Q: What does ML-r2SCAN give for Ni2Co3V2 (space group C2/m, No. 12)?
A: The figure of merit ρλ along the optimal transport axis is 11 ×10⁻¹⁶ Ω m².

Task: estimate the ML-r2SCAN result for Ni6Rh5Mo (space group Immm, No. 71).
Answer: figure of merit ρλ along the optimal transport axis 9 ×10⁻¹⁶ Ω m²

Task: estimate the ML-r2SCAN result for Be2In6Co10Ni13 (space group P1).
Answer: figure of merit ρλ along the optimal transport axis 12 ×10⁻¹⁶ Ω m²

Q: What does ML-r2SCAN give for Y3Zn5GaSnPt2 (space group R-3m)?
A: The figure of merit ρλ along the optimal transport axis is 16 ×10⁻¹⁶ Ω m².

Task: estimate the ML-r2SCAN result for Sn9Ga3Lu8P8 (space group C2/m, No. 12).
Answer: figure of merit ρλ along the optimal transport axis 22 ×10⁻¹⁶ Ω m²

Q: What does ML-r2SCAN give for SnGa3Sc (space group Cmcm, No. 63)?
A: The figure of merit ρλ along the optimal transport axis is 11 ×10⁻¹⁶ Ω m².

Q: What does ML-r2SCAN give for MnVGa4Ag15 (space group P3)?
A: The figure of merit ρλ along the optimal transport axis is 18 ×10⁻¹⁶ Ω m².

Task: estimate the ML-r²SCAN+rVV10 result for GaAg2CaTe4 (space group I-42m, No. 121).
Answer: figure of merit ρλ along the optimal transport axis 35 ×10⁻¹⁶ Ω m²

Task: estimate the ML-r2SCAN result for Pd9S2Bi (space group P4/mmm).
Answer: figure of merit ρλ along the optimal transport axis 14 ×10⁻¹⁶ Ω m²

Task: estimate the ML-r2SCAN result for Pd18Ga3Nb2Zr (space group P-6m2, No. 187).
Answer: figure of merit ρλ along the optimal transport axis 26 ×10⁻¹⁶ Ω m²

Q: What does ML-r2SCAN give for Au6InAl6Ho2Ca4 (space group I4/mmm, No. 139)?
A: The figure of merit ρλ along the optimal transport axis is 14 ×10⁻¹⁶ Ω m².

Task: estimate the ML-r2SCAN result for Bi2MnZr3Y3 (space group P-62m, No. 189).
Answer: figure of merit ρλ along the optimal transport axis 25 ×10⁻¹⁶ Ω m²

Task: estimate the ML-r2SCAN result for Ag2Cd2Zn (space group C2/c).
Answer: figure of merit ρλ along the optimal transport axis 11 ×10⁻¹⁶ Ω m²

Task: estimate the ML-r2SCAN result for GaMnRu2 (space group P4/mmm, No. 123).
Answer: figure of merit ρλ along the optimal transport axis 10 ×10⁻¹⁶ Ω m²

Task: estimate the ML-r2SCAN result for InTcZr2 (space group P4/mmm, No. 123).
Answer: figure of merit ρλ along the optimal transport axis 23 ×10⁻¹⁶ Ω m²

Task: estimate the ML-r2SCAN result for Sn7GaLa2 (space group P42/mcm, No. 132).
Answer: figure of merit ρλ along the optimal transport axis 16 ×10⁻¹⁶ Ω m²

Task: estimate the ML-r2SCAN result for La2AlNiSb4 (space group Amm2).
Answer: figure of merit ρλ along the optimal transport axis 18 ×10⁻¹⁶ Ω m²

Task: estimate the ML-r2SCAN result for BaY2Ga (space group Immm).
Answer: figure of merit ρλ along the optimal transport axis 21 ×10⁻¹⁶ Ω m²

Q: What does ML-r2SCAN give for AlGaLa (space group P63/mmc, No. 194)?
A: The figure of merit ρλ along the optimal transport axis is 16 ×10⁻¹⁶ Ω m².

Task: estimate the ML-r2SCAN result for ZrAlZn7Rh9 (space group R-3m).
Answer: figure of merit ρλ along the optimal transport axis 12 ×10⁻¹⁶ Ω m²

Task: estimate the ML-r2SCAN result for Au3Hf2 (space group P4/nmm, No. 129).
Answer: figure of merit ρλ along the optimal transport axis 18 ×10⁻¹⁶ Ω m²

Task: estimate the ML-r2SCAN result for Rh3WPa4 (space group P4/mmm, No. 123).
Answer: figure of merit ρλ along the optimal transport axis 10 ×10⁻¹⁶ Ω m²

Q: What does ML-r2SCAN give for Pb11Ga7HfBa (space group I4/mmm, No. 139)?
A: The figure of merit ρλ along the optimal transport axis is 17 ×10⁻¹⁶ Ω m².

Q: What does ML-r2SCAN give for Ga2AuLa2 (space group C2/m, No. 12)?
A: The figure of merit ρλ along the optimal transport axis is 22 ×10⁻¹⁶ Ω m².